Sr2SiF8 in C2/m, No. 12; ML-HSE06; estimated band gap 9.2 eV